Surrogate-model predictions

{"formula": "P-6m2 MoP (10-10) grown on R-3c Ni₃C (01-12)", "xc": "ML-estimated r2SCAN+rVV10", "work of separation [J/m²]": 3.88}
{"formula": "Al (111) on a NbC (110) (rock salt structure) substrate", "xc": "ML-estimated r2SCAN+rVV10", "remark": "this method has passed no lab check, and failed one on pairs that react", "work of separation [J/m²]": 3.39}
{"formula": "P6₃/mmc Mg (0001) grown on Fm-3m CeO₂ (110)", "xc": "ML-estimated r2SCAN+rVV10", "remark": "this method failed a lab check: work of separation", "work of separation [J/m²]": 1.63}
{"formula": "P2₁3 PtAl (100) grown on Cmce P (010)", "xc": "ML-estimated r2SCAN+rVV10", "remark": "this method failed a lab check: work of separation", "work of separation [J/m²]": 1.11}
{"formula": "P6/mmm ZrB₂ (11-20) grown on P4₂/mnm RuO₂ (101)", "xc": "ML-estimated r2SCAN+rVV10", "work of separation [J/m²]": 3.91}
{"formula": "Fm-3m Mg2Si(110) on I-42d CuInTe2(110)", "xc": "ML-estimated r2SCAN+rVV10", "work of separation [J/m²]": 1.41}
{"formula": "I-42d AgAlSe₂ (110) grown on I-42d CuInS₂ (101)", "xc": "ML-estimated r2SCAN+rVV10", "work of separation [J/m²]": 0.59}
{"formula": "P4/mmm FePt (100) grown on P4₂/mnm TiO₂ (100)", "xc": "ML-estimated r2SCAN+rVV10", "remark": "this method failed a lab check: work of separation", "work of separation [J/m²]": 1.37}
{"formula": "P-4m2 InGaP₂ (100) [zincblende (110)] grown on P4/nmm PbBrF (001)", "xc": "ML-estimated r2SCAN+rVV10", "work of separation [J/m²]": 0.21}
{"formula": "P-3m1 HfTe₂ (0001) grown on R-3m KDyS₂ (0001)", "xc": "ML-estimated r2SCAN+rVV10", "remark": "this method failed a lab check: work of separation", "work of separation [J/m²]": 0.28}
{"formula": "Fm-3m K2SnCl6(110) on Fm-3m Mg2Sn(110)", "xc": "ML-estimated r2SCAN+rVV10", "work of separation [J/m²]": 1.12}
{"formula": "P4/mmm PdHg(101) on Pnma Ni2Si(100)", "xc": "ML-estimated r2SCAN+rVV10", "work of separation [J/m²]": 2.56}
{"formula": "Fm-3m Co₂MnGe (100) grown on Cmce Ga (111)", "xc": "ML-estimated r2SCAN+rVV10", "work of separation [J/m²]": 3.5}
{"formula": "Fm-3m PtIn₂ (111) grown on P6₃/mmc Ti₂InN (0001)", "xc": "ML-estimated r2SCAN+rVV10", "work of separation [J/m²]": 2.98}
{"formula": "Pm-3m PdCu₃ (111) grown on F-43m AlSb (100)", "xc": "ML-estimated r2SCAN+rVV10", "remark": "this method failed a lab check: work of separation", "work of separation [J/m²]": 1.96}
{"formula": "P4/mmm FePd (101) grown on Fd-3m LaRu₂ (100)", "xc": "ML-estimated r2SCAN+rVV10", "work of separation [J/m²]": 3.12}
{"formula": "Pm-3m ScRh₃ (111) grown on R-3 MgPdF₆ (01-12)", "xc": "ML-estimated r2SCAN+rVV10", "remark": "this method failed a lab check: work of separation", "work of separation [J/m²]": 3.59}
{"formula": "R-3m Sb₂Te₂Se (0001) grown on R-3 SbI₃ (01-12)", "xc": "ML-estimated r2SCAN+rVV10", "work of separation [J/m²]": 0.2}
{"formula": "Pnma LaYO3(100) on F-43m BAs(110)", "xc": "ML-estimated r2SCAN+rVV10", "work of separation [J/m²]": 1.38}
{"formula": "C2/m TaSb₂ (10-1) grown on P-31m Ta₂N (11-2-1)", "xc": "ML-estimated r2SCAN+rVV10", "work of separation [J/m²]": 2.17}
{"formula": "Pnma Pt₂Ge₃ (201) grown on Pnma NiGe (011)", "xc": "ML-estimated r2SCAN+rVV10", "work of separation [J/m²]": 2.05}
{"formula": "Pm-3m Sc₃InN (100) grown on Pm-3m TiIr₃ (100)", "xc": "ML-estimated r2SCAN+rVV10", "work of separation [J/m²]": 4.68}
{"formula": "Fm-3m Cs2PtCl6(110) on P41212 SiO2(100)", "xc": "ML-estimated r2SCAN+rVV10", "work of separation [J/m²]": 0.81}
{"formula": "Fm-3m Ag (110) grown on Cmcm ScGe (001)", "xc": "ML-estimated r2SCAN+rVV10", "work of separation [J/m²]": 1.65}
{"formula": "Pnma PtGe(011) on Cmcm YGe3(010)", "xc": "ML-estimated r2SCAN+rVV10", "work of separation [J/m²]": 2.34}
{"formula": "R-3m Y₂C (10-14) grown on P6₃mc InN (10-10)", "xc": "ML-estimated r2SCAN+rVV10", "remark": "this method failed a lab check: work of separation", "work of separation [J/m²]": 2.42}
{"formula": "P-62m TaN (10-11) grown on I4/mmm Ca₄Sb₂O (001)", "xc": "ML-estimated r2SCAN+rVV10", "remark": "this method failed a lab check: work of separation", "work of separation [J/m²]": 1.4}
{"formula": "P-3m1 SiTe₂ (0001) grown on P2₁/m TiS₃ (10-1)", "xc": "ML-estimated r2SCAN+rVV10", "remark": "this method failed a lab check: work of separation", "work of separation [J/m²]": 0.3}
{"formula": "Pm-3m TiRu(111) on P4/mmm PdHg(110)", "xc": "ML-estimated r2SCAN+rVV10", "work of separation [J/m²]": 2.94}
{"formula": "R32 Ni₃Se₂ (10-11) grown on Pm-3m NbO (110)", "xc": "ML-estimated r2SCAN+rVV10", "work of separation [J/m²]": 1.44}
{"formula": "Cc Cu₂GeS₃ (010) grown on F-43m ZnTe (110)", "xc": "ML-estimated r2SCAN+rVV10", "work of separation [J/m²]": 0.35}
{"formula": "P4/mmm FeNi (001) grown on P4₂/mnm MgTa₂O₆ (100)", "xc": "ML-estimated r2SCAN+rVV10", "remark": "this method failed a lab check: work of separation", "work of separation [J/m²]": 1.75}